Mn3Pd4Te4 (P-43m) by ML-DFT (r2SCAN) -> bulk modulus 81 GPa
monolayer SnS2 on Al(110) by ML-r²SCAN+rVV10 with HSE06 band edges (remark: this method failed a lab check) -> Schottky barrier height for electrons 0.9 eV
KHgP3O9 (P212121), P_K by ML-DD-RSH-CAM (remark: further charges may be stable) -> (1-/0) charge transition level above the VBM 5.7 eV
CaPd2AsP (I4/mmm) by ML-DFT (r2SCAN) -> G 38 GPa
Ba2Sr2Al5Zn5Ge2 (P4/m) by ML-DFT (r2SCAN) -> Drude plasma frequency 3.3 eV
CuAl3Ge3 (P3m1) by ML-DFT (r2SCAN) -> heat of formation 0.0 eV per atom
Tl(0001) on LaScO3(001) (orthorhombic perovskite type) by ML-r²SCAN+rVV10 (remark: this method failed a lab check) -> reversible work per unit area to separate the interface into two free surfaces 0.6 J/m2
Bi-II, isolated Ca solute atom by ML-r²SCAN+rVV10 -> solution energy relative to the elemental solute -1.4 eV
MgON glass (56.5 at.% Mg, 17.4 at.% O and 26.1 at.% N) by ML-r²SCAN+rVV10 (remark: a learned potential made the glass) -> formation energy E_f -1.4 eV per atom
Pb(100)/GaAs(111)B by ML-r²SCAN+rVV10 (remark: this method failed a lab check) -> work per unit area to separate the interface into two free surfaces 1.0 J/m2
CaMg2N2(0001)/MgTe2(110) by ML-r²SCAN+rVV10 (remark: this method failed a lab check) -> work per unit area to separate the interface into two free surfaces 0.6 J/m2
Ta-H-N glass (31 at.% H and 5 at.% N, balance Ta, 2.264 g/cc) by ML-r²SCAN+rVV10 (remark: a learned potential made the glass) -> modulus of elasticity in tension 193 GPa